Values estimated by a neural network for materials that may not exist:

Crystal & Symmetry & System & Theory & Remark & Result \\
\hline
Rb2Mg2Si2O7 & P-31m & Mg and Si on each other's sites, charge: 0 & ML-r2SCAN meta-GGA & - & formation energy of a close antisite pair 3.80 eV \\
GaNb$_{2}$Hf & F-43m & - & ML-r2SCAN meta-GGA & - & predicted E$_{g}$ 0.00 eV \\
largely disordered AlMo on top of a-ZrO$_{2}$, with 7 O/nm² at the interface & - & - & ML-r2SCAN meta-GGA & a learned potential made the glass; this method failed a lab check & effective workfunction Φ$_{eff}$ 3.81 eV \\
YSr$_{3}$B$_{4}$Ti$_{19}$ & R3 & - & ML-r2SCAN+rVV10 & - & shear modulus 39.6 GPa \\
CrAcBaO$_{4}$ & C2/m & - & ML-r2SCAN+U & without LO-TO splitting & highest Γ-point phonon frequency 665 cm-1 \\
MgS$_{0.875}$Se$_{0.125}$/Zn$_{0.0625}$Cd$_{0.25}$Mg$_{0.6875}$Se interface, (001) orientation, at the in-plane lattice constant of Zn$_{0.625}$Cd$_{0.375}$Se & - & - & ML-HSE06 + spin-orbit coupling & this method failed a lab check & valence band offset of MgS$_{0.875}$Se$_{0.125}$ with respect to Zn$_{0.0625}$Cd$_{0.25}$Mg$_{0.6875}$Se -0.78 eV \\
Pb$_{3}$PdSnLa$_{9}$Ba$_{2}$ & R3m & - & ML-r2SCAN meta-GGA & - & ρ(300 K) 228 μΩ cm \\
InMg$_{3}$N$_{3}$ & R-3m & (11-20) surface & ML-r2SCAN meta-GGA & - & ionisation energy 4.20 eV \\
aluminum (111) deposited on ditantalum silicide (112) (CuAl2 type) & - & - & ML-r2SCAN+rVV10 & this method failed a lab check & work of separation W$_{sep}$ 3.17 J/m2 \\
Cr$_{2}$Si & I4/mcm & interchange of one Si atom and one Cr atom, charge: 0 & ML-r2SCAN meta-GGA & - & formation energy of a close antisite pair 2.18 eV \\
Ga$_{2}$La$_{2}$Te & P2$_{1}$/c & - & ML-r2SCAN meta-GGA & - & ħω_p 1.47 eV \\
tantalum (110) deposited on zinc tungstate (010) (wolframite type) & - & - & ML-r2SCAN+rVV10 with HSE06 band edges & - & Φ$_{Bn}$ 0.39 eV \\